Estimated by a model fitted to DFT

surrogate HSE06 run on h-BN [P63/mmc], missing B atom next to a Li interstitial finished: binding energy (positive if they attract) (between neutral defects) = 6.2 eV
surrogate HSE06 run on m-HfO2, nearest-neighbour pair of Si substituting for Hf and an extra Li atom between lattice sites finished: binding energy (positive if they attract) (Si_Hf(0) + Li_i(+1) → Si_Hf–Li_i(+1)) = 0.9 eV
surrogate HSE06 run on zinc-blende ZnSe, nearest-neighbor pair of an extra, interstitial lithium atom and a S_Se substitution finished: binding energy (positive if they attract) (Fermi level at mid-gap) = 0.06 eV
ML-predicted HSE06 run on alpha-Al2O3, interstitial Cr next to interstitial Mn finished: binding energy (positive if they attract) (Cr_i(+1) + Mn_i(+1) → Cr_i–Mn_i(+2)) = 0.52 eV
estimated HSE06 run on β-Ga2O3, nearest-neighbor pair of Ti replacing a Ga atom and P on the O site finished: complex binding energy with E_F at the conduction band's bottom = -0.14 eV
ML-HSE06 run on Si-I, Zn_Si-Cl_i pair finished: reaction energy gain for Zn_Si(-1) + Cl_i(+1) → Zn_Si–Cl_i(0) = 1.36 eV
ML-estimated HSE06 run on wurtzite BeO [P63mc], nearest-neighbor pair of substitutional In on the Be sublattice and In at a Be site finished: fixed-charge binding energy for In_Be(+1) + In_Be(+1) → In_Be–In_Be(+2) = -0.89 eV
ML-predicted HSE06 run on wurtzite AlN, one P atom in place of a host N atom and the Cl-on-N substitution on neighbouring sites finished: binding energy of the pair in charge state +2 = 0.03 eV
surrogate HSE06 run on monoclinic ZrO2, single Li interstitial adjacent to the La_Zr substitutional defect finished: binding energy (positive if they attract) (La_Zr(0) + Li_i(+1) → La_Zr–Li_i(+1)) = 0.2 eV
ML-HSE06 run on hexagonal La2O3 [P-3m1], As at an O site paired with a Sr atom occupying a La site finished: binding energy (positive if they attract) (between neutral defects) = 2.37 eV
ML-predicted HSE06 run on ZB GaAs, C_As-Be_i complex finished: complex binding energy, C_As(-1) + Be_i(0) → C_As–Be_i(-1) = 0.55 eV
ML-HSE06 run on zinc-blende InP, La on the In site next to a Sn_In substitution finished: binding energy (positive if they attract) (La_In(0) + Sn_In(+1) → La_In–Sn_In(+1)) = 0.03 eV
ML-HSE06 run on sphalerite (ZnS), complex of chlorine in place of one sulfur atom and a Li_i interstitial finished: binding energy (Fermi level at the valence band's top) = -0.4 eV
ML-estimated HSE06 run on α-quartz SiO2, complex of a Hf_Si substitution and an O atom occupying a Si site finished: pair binding energy (Hf_Si(0) + O_Si(-2) → Hf_Si–O_Si(-2)) = 1.58 eV
surrogate HSE06 run on bixbyite In2O3, Cu on In's site next to interstitial Cr finished: binding energy of the +1 complex = 3.15 eV
estimated HSE06 run on HfZrO4 [Pc], bromine in place of one oxygen atom paired with magnesium on the hafnium site, an ordered alloy finished: association energy for Br_O(+1) + Mg_Hf(-2) → Br_O–Mg_Hf(-1) = 1.24 eV
estimated HSE06 run on 4H-SiC, 1NN complex of B substituting for Si with one Cu atom in an interstitial position finished: binding energy with pair and constituents neutral = 3.9 eV
estimated HSE06 run on rutile GeO2, interstitial Cl next to interstitial Fe finished: binding energy for Cl_i(+1) + Fe_i(+1) → Cl_i–Fe_i(+2) = 0.2 eV
estimated HSE06 run on orthorhombic Si2N2O, interstitial Co as a nearest neighbour of C on the N sublattice finished: binding energy (positive if they attract) (between neutral defects) = 3.72 eV
ML-predicted HSE06 run on C [Fd-3m], beryllium at a carbon site next to a Na_i interstitial finished: binding energy (positive if they attract) (Be_C(0) + Na_i(+1) → Be_C–Na_i(+1)) = 1.81 eV
estimated HSE06 run on MgO [Fm-3m], complex of a C interstitial and a Cr atom at an interstitial site finished: binding energy of the complex formed via C_i(-2) + Cr_i(0) → C_i–Cr_i(-2) = 1.29 eV
estimated HSE06 run on zinc-blende GaP, nearest-neighbor pair of a Zn atom occupying a Ga site and Zn at a Ga site finished: binding energy of the -2 complex = -0.35 eV
ML-estimated HSE06 run on crystalline InGaZnO4, with Ga and Zn ordered in rows, first-neighbour pair formed by the As-on-Zn substitution and substitutional As on the O site finished: neutral complex dissociation energy = 1.92 eV
ML-HSE06 run on wurtzite GaN, 1NN complex of one Na atom in an interstitial position with an extra F atom between lattice sites finished: binding energy (positive if they attract) (F_i(0) + Na_i(+1) → F_i–Na_i(+1)) = 0.47 eV
ML-estimated HSE06 run on rhombohedral LaAlO3, complex of an In_Al substitution and S replacing an O atom finished: E_B (neutral) = 0.15 eV
ML-estimated HSE06 run on bulk 2H-MoS2, Mg on Mo's site next to interstitial Cr finished: binding energy, neutral complex from neutral partners = 3.65 eV
ML-predicted HSE06 run on zinc-blende BAs, Si on B's site next to interstitial Na finished: neutral complex dissociation energy = 0.05 eV
ML-predicted HSE06 run on bixbyite Y2O3, substitutional B on the Y site immediately neighbouring one Ta atom in place of a host Y atom finished: energy released by the reaction B_Y(-2) + Ta_Y(0) → B_Y–Ta_Y(-2) = 0.94 eV
estimated HSE06 run on hafnon (HfSiO4), aluminum in place of one hafnium atom paired with chlorine replacing an oxygen atom finished: binding energy of the complex formed via Al_Hf(+1) + Cl_O(+2) → Al_Hf–Cl_O(+3) = 1.09 eV
ML-predicted HSE06 hybrid DFT run on diamond-cubic Ge [Fd-3m], interstitial H next to interstitial vanadium (V, which isn't a vacancy) finished: binding energy (neutral pair from neutral constituents, > 0 is attractive) = 2.01 eV
ML-predicted HSE06 run on zinc-blende GaSb, Nb substituting for Ga paired with an extra, interstitial Fe atom finished: binding energy for Nb_Ga(0) + Fe_i(+1) → Nb_Ga–Fe_i(+1) = 0.18 eV
estimated HSE06 run on tetragonal SrTiO3, Mn replacing a Sr atom paired with a H_i interstitial finished: binding energy for E_F pinned at the conduction band's bottom = 0.59 eV